Output of a DFT surrogate for known or invented materials (not first-principles results)

Within ML-HSE, Cs3RbCd4F12 [R-3] is found to have an estimated bandgap of 5.74 eV.
Zr₃Ir/a-ZrO₂ was studied in ML-r²SCAN (remark: a learned potential made the glass), where its unrelaxed interfacial separation energy per unit area equals 3.95 J/m².
Within ML-r2SCAN with HSE06 band edges, N_O in RaSr₂O₃ [P-3m1, No. 164] (remark: further charges may be stable) is found to have a (+1/0) thermodynamic transition level above the valence band edge of 1.17 eV.
The (101) face of IrTlSn [P4/nmm, No. 129] was studied in ML-r2SCAN+rVV10, where its work function equals 4.06 eV.
F-43m GaSb(111)A on Pm-3m KZnF3(100) was studied in ML-r2SCAN+rVV10 (remark: this method failed a lab check), where its work of separation equals 0.73 J/m².
Within ML-HSE06 + spin-orbit coupling, the junction between In₀.₅₆₂₅Al₀.₃₇₅Ga₀.₀₆₂₅As and In₀.₃₇₅Ga₀.₆₂₅As₀.₅₆₂₅Sb₀.₄₃₇₅, (110) orientation, at the in-plane lattice constant of GaSb (remark: this method failed a lab check) is found to have a conduction band offset of the second layer with respect to the first layer of -0.01 eV.
Within ML-r²SCAN, Y₉Al₉Co₃Cu₆Ge₁₁ [P-3m1, No. 164] is found to have a resistivity ρ at 300 K of 29.9 μΩ cm.
Within ML-r2SCAN+rVV10, I4/mcm Nb5Si3(100) on Im-3m W(100), fit 4 (remark: this method failed a lab check) is found to have a work of separation of 5.60 J/m².
the junction between La₀.₅Bi₀.₅Al₀.₅Lu₀.₅O₃ and KTaO₃, (001) orientation, at the in-plane lattice constant of BiInO₃ was studied in an ML model of a dielectric-dependent hybrid + spin-orbit coupling (remark: this method failed a lab check), where its valence band offset of the first layer with respect to the second layer equals 0.54 eV.
Al0.4375Ga0.5625As/Si0.6875Ge0.1875Sn0.125 on GaSb(110) was studied in ML-HSE06 + spin-orbit coupling (remark: this method failed a lab check), where its conduction band offset of the second layer with respect to the first layer equals -0.28 eV.
76HfO₂·16TeO₂·8ZrO₂ glass was studied in ML-r²SCAN (remark: a learned potential made the glass), where its ε(0) equals 18.9.
Within ML-HSE06 + spin-orbit coupling, In0.375Ga0.625As0.8125Sb0.1875/In0.25Al0.25Ga0.5P0.5625Sb0.4375 on GaAs(001) (remark: this method failed a lab check) is found to have a conduction band offset of the second layer with respect to the first layer of 0.53 eV.